TlV(SO₄)₂ (space group R-3, No. 148) by ML-r2SCAN+U shifted to the HSE06 gap → refractive index at 589 nm (across c) 1.78
orthorhombic HfSi(001) on top of orthorhombic TiGe₂(001) by ML-r2SCAN+rVV10 → shortest distance across 2.44 Å
Pd2Ag9Zn (space group I-4m2) by ML-DFT-r2SCAN → cohesive energy with spin-orbit coupling 3.07 eV/atom
RbMgAlSb₂ (space group C2/m, No. 12), at 300 kelvin by ML-DFT-r2SCAN → isochoric heat capacity 1.17 MJ/(m³ K)
SrBi₂Ga₂O₇ (space group C2, No. 5), at 300 kelvin by ML-DFT-r2SCAN → isochoric heat capacity 1.99 MJ/(m³ K)
RaB₂O₄ (space group R-3c, No. 167) by ML-DFT-r2SCAN → electronic polarisability 8.9 Å³ per formula unit
CdSi₃Ag₆Hg₂Te₆S₆ (space group P-1, No. 2) by ML-DFT-HSE06 → predicted least direct gap with spin-orbit coupling 1.36 eV
LaInPd₂Si₂ (space group P-3m1, No. 164) by ML-DFT-r2SCAN → permittivity at 633 nm (ε1) 0.8
CsMnO₄ (space group Pnc2, No. 30), at 300 kelvin by ML-DFT-r2SCAN → heat capacity weighted anharmonic linewidth percent of frequency 7.78
Ga₃LaN₄ (space group P-43m, No. 215), neutral Va_Ga, μ_Ga at the Ga-rich limit by ML-DFT-r2SCAN → change of net moment 1.26 μB
AlNiBiMo₄Rh₂S₁₄ (space group P-1, No. 2) by ML-DFT-r2SCAN → transverse sound speed 2.60 km/s
TaNb₁₄In (space group P4/mmm, No. 123) by ML-DFT-r2SCAN → least unscreened plasma energy over polarisations 5.04 eV
Ba₂Cu(OH)₆ (space group P2₁/c, No. 14) by ML-r2SCAN+U → isochoric specific heat at 298 K 0.530 J/(g K)
Na₃Li₂Cl₉ (space group P6₃/mmc, No. 194) by ML-r2SCAN+U+rVV10 → bulk over shear modulus 2.76
ZrCu2Ga3 (space group Cmmm) by ML-DFT-r2SCAN → lowest plasma frequency 4.38 eV
CoFeO₃ (space group Ibam, No. 72) by ML-r2SCAN+U → electron mass (along c) 4.6 m_e
CrCu₅Sc₆ (space group Immm, No. 71) by ML-DFT-r2SCAN → resistivity times mean free path along best axis 12.4 ×10⁻¹⁶ Ω m²
CuTcBr₆ (space group C2/m, No. 12) by ML-r2SCAN+rVV10 → hole density of states mass 3.9 m_e
C14H10F2N2O2 (space group P21/c) by ML-r2SCAN + spin-orbit coupling → valence spin splitting 0.00 meV
Ge₃HSeS₂Br₂F₃ (space group Pm, No. 6) by ML-r2SCAN+rVV10 → net magnetic moment 0.000 μB per atom
Co₃Ni₃Ge₂Sb₄S₄ (space group C2/m, No. 12) by ML-DFT-r2SCAN → largest spin moment within a sphere 0.53 μB
Ca2Yb3Pt4S2 (space group R-3m) by ML-DFT-r2SCAN → elastic constant (C12) 68 GPa
Pt5Al4 (space group Immm) by ML-DFT-r2SCAN → universal anisotropy index 0.58
BeGeSb₂ (space group Cmmm, No. 65) by ML-r2SCAN+rVV10 → states at Fermi level 0.076 per eV per atom